Approximate values: calculated results with some random noise added.

The approximate r2SCAN meta-GGA value of the upper bound on the 3D migration barrier for diffusion of interstitial aluminum in tin(IV) oxide (#136, rutile, triply positive) is about 2.6 eV.
Turning to vanadium substituting for silicon paired with the silicon vacancy in 4H-carborundum (#186) (remark: vanadium_Si–v_Si(+1) can rearrange into a lower defect; vanadium_Si–v_Si can rearrange into a lower defect; v_Si can rearrange into a lower defect), the approximate HSE06 hybrid DFT binding energy (energy released on pairing) for E_F at the VBM amounts to 0.0 eV.
Next is Ca on Hf's site next to interstitial Cu in monoclinic HfO2 (P21/c), where approximate HSE06 hybrid DFT puts the (1+/0) CTL above the VBM at 1.78 eV.
[approximate r²SCAN+rVV10 with HSE06 band edges] The VBO (PtSTe relative to WSTe) for a WSTe/PtSTe heterobilayer (remark: this method failed a lab check: barrier for holes) is about 0.24 eV.
What does approximate r²SCAN (VASP, relaxed) give for the segregation energy relative to the bulk of B for Si in plane 3 (site 1, with 4 Si as neighbours) at a contact of amorphous Co0.50Si0.50 on Si, sample 3? -0.21 eV.
Estimated electron barrier height shift for silicon contacted by amorphous Mo0.33Si0.67 (sample 1) with In in place of Si at site 1 of plane 2 (4 neighboring Si atoms) (approximate HSE06 with spin–orbit coupling): 0.3 eV.
If approximate r²SCAN (VASP, relaxed, force limit: 0.01) is used for Al substituting for Si in atomic layer 2 of the interface between amorphous Ti0.62Si0.38 and Si (site 3, coordinated by 1 Ti and 4 Si, sample 1), the resulting segregation energy relative to the bulk is -0.83 eV.
Modelling the oxygen vacancy in sinoite (disilicon dinitride oxide) with approximate HSE06 hybrid DFT, one finds that the metastable (1+/0) CTL below the CBM is 5.69 eV.
System: Cu migration by the vacancy mechanism in TaN (P-6m2, WC-type, on Ta's site, paired with a vacancy of Ta) (remark: 2 of the search's elastic bands or relaxations gave no result, which could hide a lower path); functional: approximate r2SCAN meta-GGA; highest TS energy among impurity hops: about 1.05 eV.
In approximate r2SCAN meta-GGA, the ΔE (substituting for As in bulk In0.5Ga0.5As, relative to the main interface site) associated with a substitutional Se impurity (As or P site) at the In0.5Ga0.5As/InP(001) interface (1.43 × 10¹⁴ atoms per square centimeter) is about 0.02 eV.
With approximate r2SCAN meta-GGA, the solute-vacancy binding energy (positive = attractive) for Zr migration by the vacancy mechanism in Ta (Im-3m, bcc, on Ta's site, paired with a vacancy of Ta) is 0.50 eV.
Note on Ga in Au at 650 K: segregation energy at the most favorable site with approximate r2SCAN meta-GGA is -0.41 eV.
Q: What is the approximate HSE06 with spin–orbit coupling CBO (In0.125Al0.875P relative to GaP) for the GaP/InAlP (In fraction 0.125) heterojunction grown on GaP(110)? A: -0.48 eV.
The 3D migration barrier that approximate r2SCAN meta-GGA assigns to F migration by the interstitial mechanism in SiC (F-43m, 3C, charge -1) (remark: At the lowest form or the saddle a carrier is only weakly bound, and spreads over much of the supercell; At the highest saddle the closed shell isn't the lowest electronic state) is about 1.97 eV.
Density functional theory with approximate HSE06 hybrid DFT puts the binding energy (energy released on pairing) for neutral pair from neutral constituents for scandium substituting for magnesium paired with the oxygen vacancy in B1 magnesium monoxide at 0.7 eV.
